{"compound": "RuIr3", "space_group": "C2/m", "method": "ML-r²SCAN", "C44 [GPa]": 234}
{"compound": "InGa4CoSb5P", "space_group": "C2", "method": "ML-r²SCAN+rVV10 and r²SCAN", "C44 [GPa]": 40}
{"compound": "V4IrInC2", "space_group": "I4/mmm", "method": "ML-r²SCAN", "C44 [GPa]": 118}
{"compound": "LaY2Rh", "space_group": "Pnma", "method": "ML-r²SCAN", "C44 [GPa]": 20}
{"compound": "BaAu2ZnCo", "space_group": "I-4m2", "method": "ML-r²SCAN", "C44 [GPa]": 25}
{"compound": "ZrSc5Ni2P4Au3", "space_group": "P-3m1", "method": "ML-r²SCAN", "C44 [GPa]": 45}
{"compound": "Sr3MnO5", "space_group": "I4/mcm", "method": "ML-r²SCAN+rVV10", "C44 [GPa]": 50}
{"compound": "LuYO2", "space_group": "C2", "method": "ML-r²SCAN", "C44 [GPa]": 55}
{"compound": "GaNiBi2SbAsO7", "space_group": "P4/mmm", "method": "ML-r²SCAN", "C44 [GPa]": 42}
{"compound": "Sr2MgGa", "space_group": "Fm-3m", "method": "ML-r²SCAN", "C44 [GPa]": 29}
{"compound": "SrAuZn", "space_group": "Pmma", "method": "ML-r²SCAN", "C44 [GPa]": 19}
{"compound": "Ru3Pd2In", "space_group": "P4/mmm", "method": "ML-r²SCAN", "C44 [GPa]": 108}